Approximate values from a learned model for known or invented materials (not first-principles results).

crystal & symmetry & theory & electron band mass [m_0] \\
\hline
Ca₁₂O₅Se₁₅Ti₄ & P2₁, monoclinic & ML-r²SCAN & 5.5 \\
S₄TeZn₅ & C2/m, monoclinic & ML-r2SCAN+rVV10 & 0.219 \\
AlPoSi & R3̄m, rhombohedral & ML-r2SCAN+rVV10 & 0.46 \\
Br₂Ca₂F₄Sr & I4/mmm, tetragonal & ML-r²SCAN & 0.51 \\
CuFe₂O₈P₂ & P1̄, triclinic & ML-r2SCAN+U & 11.0 \\
Ge₂S₃Zn & Pm, monoclinic & ML-r2SCAN+rVV10 & 0.37 \\
AgBa₃S₉ScTiV & P1̄, triclinic & ML-r2SCAN, without spin-orbit coupling, over all directions & 2.50 \\
InLaSe₅Sr₂ & Cmc2₁, orthorhombic & ML-r²SCAN & 0.274 \\
O₇ReTb₃ & Amm2, orthorhombic & ML-r²SCAN & 5.4 \\
F₁₂HfNiSiV & R3̄, rhombohedral & ML-r2SCAN+U & 23.7 \\
Sb₂Te₃ & R3̄m, rhombohedral & ML-r2SCAN+rVV10 & 0.135 \\
C₁₂H₈As₈ & P1̄, triclinic & ML-r2SCAN+rVV10 & 1.05 \\